Machine-learned estimates follow: all values approximate what the named method would give, and none is a calculation or measurement. Some random noise has been added.

If you need the work of separation (relaxed, with the impurity staying on whichever surface gives the lower energy) for Rh(001) deposited over P at a coverage of 0.20 ML on fluorite-type CaF2(111) (remark: not checked against measurements), ML-estimated r2SCAN gives about 0.1 J/m2.
With the ML-estimated r2SCAN functional, the relaxed interfacial work of separation for the Cr(110)/NiGe(210) (MnP structure) interface after the addition of Ti at a coverage of 0.44 ML (remark: not checked against measurements) works out to about 4.1 J/m2.
Note on Y(0001)/Mo-ended Mo2B(001) (CuAl2 structure) with P at 0.75 monolayer coverage between film and substrate (remark: not checked against measurements): relaxed work of separation (cost per unit area of detaching the film, with the impurity on the more favourable face) with ML-estimated r2SCAN is about 2.47 J/m².
ML-estimated r2SCAN predicts the relaxed work of adhesion for the Pt(001)/TiSi2(001) (C54 structure) stack with Zr at 4.3 atoms per nm² between the layers (remark: not checked against measurements) to be about 3.33 J/m2.
